Estimated by a model fitted to DFT

Formula  Symmetry  System  Theory  Remark  Result
zinc-blende GaAs  -  Br_As-S_As pair  ML-HSE06  shallow levels aren't counted  transition level above valence band (+3/+1) 0.72 eV
4H-SiC  -  complex formed by a substitutional Sc impurity at the Si site and a vanadium interstitial defect  ML-HSE06  shallow levels aren't counted  (+/0) defect level above the top of the valence band 1.89 eV
zinc-blende ZnSe  F-43m  nearest-neighbor pair of an extra, interstitial Be atom and Y replacing a Zn atom  ML-estimated HSE06  shallow levels aren't counted  ε(+3/+1) − E_V 1.54 eV
monoclinic HfO2  -  complex of a C atom occupying an O site and a Be interstitial  estimated HSE06  shallow levels aren't counted  position of the +6/+2 level above the VBM 2.23 eV
HfSiO4  I41/amd  nearest-neighbor pair of an extra, interstitial K atom and substitutional Fe on the Si sublattice  ML-predicted HSE06  shallow levels aren't counted  -1/-3 charge-state transition energy above the VBM 6.7 eV
β-Ga2O3  C2/m  As-on-Ga substitution adjacent to interstitial Cu  ML-HSE06  shallow levels aren't counted  ε(+1/-1) above the valence band maximum 4.04 eV
diamond cubic Si  Fd-3m  substitutional Pd on the Si site in the first coordination shell of the B-on-Si substitution  ML-estimated HSE06  shallow levels aren't counted  E(0/-1) − E_VBM 0.7 eV
wurtzite AlN  P63mc  Hf_Al-K_i complex  surrogate HSE06  shallow levels aren't counted  transition level above valence band (0/-1) 5.33 eV
quartz (SiO2)  P3221  empty O lattice site immediately neighbouring Li on the Si sublattice  ML-predicted HSE06  shallow levels aren't counted  ε(+2/+1) − E_V 0.13 eV
HfZrO4  Pc  Sr on Hf's site next to interstitial O, an ordered alloy  surrogate HSE06  shallow levels aren't counted  transition level for -2/-4 relative to the VBM 2.53 eV
zinc-blende SiGe  F-43m  nearest-neighbour configuration of a single In atom replacing Ge and an interstitial Cr atom, an ordered alloy  ML-HSE06  shallow levels aren't counted  +1/0 level relative to the VBM 0.46 eV
rock-salt MgO  -  nearest-neighbor pair of N substituting for O and Cl at an O site  estimated HSE06  shallow levels aren't counted  E(+2/+1) − E_VBM 0.83 eV
litharge-type SnO  -  first-neighbour pair formed by a single O interstitial and a single Cu interstitial  estimated HSE06  shallow levels aren't counted  +1/-1 level relative to the VBM 0.25 eV
cubic Y2O3  -  Mo_Y-Sb_Y pair  surrogate HSE06  shallow levels aren't counted  transition level above valence band (+3/+1) 2.89 eV
α-Al2O3  -  extra F atom between lattice sites next to a single N atom replacing O  ML-estimated HSE06  shallow levels aren't counted  ε(+3/+2) referenced to the valence band edge 0.63 eV
diamond  -  C vacancy next to interstitial Cu  ML-predicted HSE06  shallow levels aren't counted  thermodynamic +1/0 level above the valence band 0.71 eV
h-BN  -  Nb_B-O_N complex  surrogate HSE06  shallow levels aren't counted  transition level above valence band (+2/+1) 1.18 eV
wurtzite ZnO  -  complex of chlorine replacing an oxygen atom and phosphorus substituting for zinc  estimated HSE06  shallow levels aren't counted  +4/+2 thermodynamic level (from VBM) 1.16 eV
C-type Sc2O3  -  complex of a zinc atom occupying a scandium site and a Ni_i interstitial  ML-HSE06  shallow levels aren't counted  transition level for +1/0 relative to the VBM 2.61 eV
zinc-blende ZnTe  -  first-neighbour pair formed by the Cl interstitial and Cr at an interstitial site  surrogate HSE06  shallow levels aren't counted  thermodynamic +1/0 level above the valence band 0.59 eV
sinoite (Si2N2O)  -  1NN complex of a single Li atom replacing Si with substitutional Na on the Si site  surrogate HSE06  shallow levels aren't counted  energy of the -2/-4 transition above the valence band top 3.7 eV
tetragonal SrTiO3  I4/mcm  In on Ti's site next to W on Sr's site  estimated HSE06  shallow levels aren't counted  (0/-1) level measured from the valence band maximum 3.34 eV
cassiterite (SnO2)  -  complex of S occupying one O site and an extra N atom between lattice sites at nearest-neighbour separation  surrogate HSE06  shallow levels aren't counted  position of the +1/0 level above the VBM 2.23 eV
wurtzite GaN  -  complex of a single Se atom replacing N and Sn on the Ga sublattice at nearest-neighbour separation  surrogate HSE06  shallow levels aren't counted  E(+2/+1) − E_VBM 3.14 eV
bixbyite In2O3  Ia-3  one C atom in place of a host In atom in the first coordination shell of P occupying one O site  surrogate HSE06  shallow levels aren't counted  +2/0 ionization level above the VBM 2.02 eV
2H-moly disulfide  -  pair made of N substituting for S and vanadium at an interstitial site  ML-estimated HSE  shallow levels aren't counted  (+1/0) charge transition level above the VBM 1.28 eV
diamond-cubic Ge  Fd-3m  first-neighbour pair formed by Zn on the Ge sublattice and an interstitial Ni atom  ML-estimated HSE06  shallow levels aren't counted  transition level above valence band (-1/-2) 0.52 eV
monoclinic ZrO2  -  C_Zr-F_i pair  estimated HSE06  shallow levels aren't counted  (+2/+1) level measured from the valence band maximum 0.44 eV
hexagonal La2O3  -  In at a La site next to Zr in place of one La atom  ML-estimated HSE06  shallow levels aren't counted  thermodynamic charge transition level (-2/-3) from the valence band 4.95 eV
c-BAs  -  Mg_B-F_i complex  estimated HSE06  shallow levels aren't counted  position of the 0/-2 level above the VBM 1 eV
3C-GaP  -  Hf on Ga's site next to Re on Ga's site  ML-estimated HSE06  shallow levels aren't counted  position of the +1/0 level above the VBM 1.54 eV
beta-Si3N4  P63/m  complex of the V_N defect and P at a site normally held by N at nearest-neighbour separation  ML-HSE06  shallow levels aren't counted  location of ε(-2/-3) above the valence band edge 5.31 eV